Cd(ClO4)2 in Cm, no. 8; ML-DFT (r2SCAN); bulk modulus: 20.2 GPa